README: all listed values are machine-learned estimates of what the stated method would give and should not be cited as calculations or measurements. Some random noise has been added.

The predicted segregation energy per atom (most stable interface position minus a position inside the semiconductor) for a single Zn interstitial sitting between the NiP film and the Si(110) surface (remark: an idealized interface), using ML-r2SCAN, is -2.3 eV.
The table lists the ML-r2SCAN relaxed separation energy per unit area for the Pt(001)/RuO2(101) (rutile structure) stack with 9.6e14 O atoms per square centimetre between the layers (remark: not checked against measurements) as about 1.3 J/m2.
The predicted pair binding energy (energy of the isolated neutral defects minus that of the neutral pair) for the 1NN complex of Hf at a site normally held by La with the Ti-on-Al substitution in LaAlO3 (R-3c), using ML-HSE06, is 0.5 eV.
As for an extra Li atom between lattice sites attached to the dopant-decorated vacancy Zn3V in Ge (remark: all defects neutral), the incremental interstitial binding energy with ML-HSE06 comes out at 1.4 eV.
If you need the work of separation after relaxation for the In(101)/scheelite-type BaWO4(001) junction incorporating Ti at an areal density of 10.0 nm^-2 (remark: not checked against measurements), ML-r2SCAN gives 1.33 J/m2.
Our ML-r2SCAN estimate of the relaxed work of separation (cost per unit area of detaching the film, with the impurity on the more favourable face) for the Ir(001)-on-baddeleyite-type ZrO2(-111) interface carrying 7.9 atoms/nm² of S (remark: not checked against measurements) is 0.0 J/m2.
Within ML-r2SCAN+rVV10, the interfacial work of separation (both surfaces relaxed, impurity retained by the one that binds it more strongly) for Pd(111) on Si2N2O(110) (sinoite structure) with O at a coverage of 0.67 ML trapped beneath the film (remark: this method failed its lab check) comes to 1.9 J/m².
If ML-r2SCAN is used for rhenium diboride-type ReB2(10-10) covered first with 6.2e14 O atoms per square centimetre and then with Au(001) (remark: not checked against measurements), the resulting film-substrate work of separation (including relaxation, with the impurity remaining on the surface where it is more stable) is 1.10 J/m².
For reference, the ML-r2SCAN solute segregation energy (energy with the dopant at its preferred interface site less that with it in the semiconductor) for Se at a site normally held by Si in the interfacial region of PdCu3/SiGe(110) (remark: an idealized interface) is -1.9 eV.
According to ML-r2SCAN+rVV10, the relaxed work of separation (cost per unit area of detaching the film, with the impurity on the more favourable face) for Cd(0001) on zinc blende-type SiC(110) with F at a dose of 3.7e14 cm^-2 trapped beneath the film (remark: this method failed its lab check) equals 1.6 J/m².
Method: ML-r2SCAN; property: relaxed interfacial work of separation; structure: Pt(111) on pseudobrookite-type Ta3N5(110) with H impurities at 1.2e15 cm⁻² trapped beneath the film (remark: not checked against measurements); value: 0.5 J/m².
